- K2SrP2O6 (C2/m): ML-r2SCAN, quasi-harmonic to first order r²SCAN orientation-averaged coefficient of linear thermal expansion at room temperature 16.4 ppm/K